GeSc6Si5 in Cmmm, #65 was studied in ML-r²SCAN, where its λ × ρ0 equals 21 ×10⁻¹⁶ Ω m².